{"compound": "AlAs/AlSb0.1875As0.8125 interface on InP(001)", "method": "ML-HSE06 + spin-orbit coupling", "remark": "this method failed a lab check", "hole barrier from the first layer into the second [eV]": -0.2}
{"compound": "Zn0.5Hg0.5Se/InP interface on Cd0.25Mg0.75Se(110)", "method": "ML-HSE06 + spin-orbit coupling", "remark": "this method failed a lab check", "hole barrier from the first layer into the second [eV]": -0.1}
{"compound": "In0.875Al0.125As0.0625P0.9375/In0.125Al0.8125Ga0.0625As0.625Sb0.375 interface on GaSb(001)", "method": "ML-HSE06 + spin-orbit coupling", "remark": "this method failed a lab check", "hole barrier from the first layer into the second [eV]": -0.3}
{"compound": "In0.875Al0.125As0.125P0.875/In0.5Al0.5As0.875P0.125 interface on GaSb(110)", "method": "ML-HSE06 + spin-orbit coupling", "remark": "this method failed a lab check", "hole barrier from the first layer into the second [eV]": -0.1}